Q: What does ML-r²SCAN+rVV10 give for paired Pt-on-O and O-on-Pt antisites in C<sub>12</sub>H<sub>30</sub>N<sub>8</sub>O<sub>6</sub>Pt (space group P-1) (charge: 0)?
A: The energy cost of swapping two nearby atoms is 3.0 eV.

Q: What does ML-r²SCAN give for Bi and Pt on each other's sites in BiPt5Se3 (space group Pc) (charge: 0)?
A: The energy cost of swapping two nearby atoms is 2.0 eV.

Task: estimate the ML-r²SCAN result for paired Ca-on-Pd and Pd-on-Ca antisites in PdCa<sub>4</sub>O<sub>6</sub> (space group R-3c) (charge: 0).
Answer: energy cost of swapping two nearby atoms 3.4 eV

Task: estimate the ML-r²SCAN result for paired Ni-on-Nb and Nb-on-Ni antisites in columbite-type Nb<sub>2</sub>NiO<sub>6</sub> (charge: 0).
Answer: energy cost of swapping two nearby atoms 1.4 eV

Task: estimate the ML-r²SCAN result for paired Fe-on-Ni and Ni-on-Fe antisites in Ga<sub>3</sub>Ni<sub>12</sub>Fe (space group P4/mmm) (charge: 0).
Answer: energy cost of swapping two nearby atoms 0.1 eV

Task: estimate the ML-r²SCAN+U result for Pd and Cu on each other's sites in CuPd3O4 (space group Fmmm) (charge: 0).
Answer: energy cost of swapping two nearby atoms 0.9 eV

Q: What does ML-r²SCAN+rVV10 give for paired Ag-on-Se and Se-on-Ag antisites in Ag<sub>4</sub>Sr<sub>4</sub>Si<sub>2</sub>Se<sub>9</sub> (space group Pbam) (charge: 0)?
A: The energy cost of swapping two nearby atoms is 2.6 eV.

Task: estimate the ML-r²SCAN result for paired Y-on-Ir and Ir-on-Y antisites in Ir<sub>5</sub>YSi<sub>2</sub> (space group Immm) (charge: 0).
Answer: energy cost of swapping two nearby atoms 3.5 eV